# Estimates from a network trained on simulations (not simulated directly)

ML-HSE06 with spin–orbit coupling run on In0.8125Al0.1875As/In0.5Al0.0625Ga0.4375As on a (001) InP substrate (remark: this method failed a lab check) finished: valence band lineup (In0.8125Al0.1875As measured from In0.5Al0.0625Ga0.4375As) = 0.0 eV
ML-r2SCAN run on Sc3IrSi2 (Cmcm), (112) surface finished: E_vac − EF = 3.8 eV